Machine-learning estimates, not calculations

{"compound": "m-zirconium oxide", "system": "Mn interstitial defect complexed with a Mn interstitial defect (Mn_i–Mn_i)", "method": "estimated HSE06", "remark": "shallow levels aren't counted", "(+2/+3) defect level below the bottom of the conduction band [eV]": 2.93}
{"compound": "monoclinic ordered Hf0.5Zr0.5O2", "space_group": "Pc", "system": "Ta incorporated on the Hf sublattice complexed with S incorporated on the O sublattice (Ta_Hf–S_O), an ordered alloy", "method": "ML-predicted HSE06", "remark": "shallow levels aren't counted", "(-1/0) defect level below the bottom of the conduction band [eV]": 0.84}
{"compound": "wurtzite aluminium nitride", "space_group": "P6_3mc", "system": "Li interstitial defect complexed with Cl incorporated on the N sublattice (Li_i–Cl_N)", "method": "estimated HSE06", "remark": "shallow levels aren't counted", "(-1/0) defect level below the bottom of the conduction band [eV]": 0.05}
{"compound": "β-trisilicon tetranitride", "space_group": "P6_3/m", "system": "Zr incorporated on the Si sublattice complexed with Ag incorporated on the Si sublattice (Zr_Si–Ag_Si)", "method": "estimated HSE06", "remark": "shallow levels aren't counted", "(-2/-1) defect level below the bottom of the conduction band [eV]": 3.56}
{"compound": "quartz (silicon(IV) oxide)", "space_group": "P3_221", "system": "Y incorporated on the Si sublattice complexed with Al incorporated on the Si sublattice (Y_Si–Al_Si)", "method": "surrogate HSE06", "remark": "shallow levels aren't counted", "(+1/+2) defect level below the bottom of the conduction band [eV]": 7.57}
{"compound": "rutile GeO2", "space_group": "P42/mnm", "system": "W on Ge's site next to interstitial Ge", "method": "surrogate HSE06", "remark": "shallow levels aren't counted", "(+1/+2) defect level below the bottom of the conduction band [eV]": 0.43}
{"compound": "A-type lanthanum(III) oxide", "system": "Sr incorporated on the La sublattice complexed with Re incorporated on the La sublattice (Sr_La–Re_La)", "method": "ML-HSE06", "remark": "shallow levels aren't counted", "(-2/-1) defect level below the bottom of the conduction band [eV]": 0.73}
{"compound": "4H-carborundum", "system": "O incorporated on the C sublattice complexed with Ca incorporated on the C sublattice (O_C–Ca_C)", "method": "ML-predicted HSE06", "remark": "shallow levels aren't counted", "(0/+1) defect level below the bottom of the conduction band [eV]": 1.75}
{"compound": "diamond cubic elemental silicon", "system": "Si interstitial complexed with a Co interstitial defect (Si_i–Co_i)", "method": "ML-HSE06", "remark": "shallow levels aren't counted", "(-1/0) defect level below the bottom of the conduction band [eV]": 0.19}
{"compound": "cubic gallium monoarsenide", "system": "W incorporated on the Ga sublattice complexed with In incorporated on the Ga sublattice (W_Ga–In_Ga)", "method": "ML-estimated HSE06", "remark": "shallow levels aren't counted", "(0/+1) defect level below the bottom of the conduction band [eV]": 0.34}
{"compound": "monoclinic hafnium dioxide", "system": "O vacancy complexed with P incorporated on the O sublattice (V_O–P_O)", "method": "ML-predicted HSE06", "remark": "shallow levels aren't counted", "(-3/-2) defect level below the bottom of the conduction band [eV]": 0.02}
{"compound": "zinc-blende Si0.5Ge0.5", "system": "F interstitial defect complexed with H incorporated on the Si sublattice (F_i–H_Si), an ordered alloy", "method": "surrogate HSE06", "remark": "shallow levels aren't counted", "(-2/-1) defect level below the bottom of the conduction band [eV]": 0.4}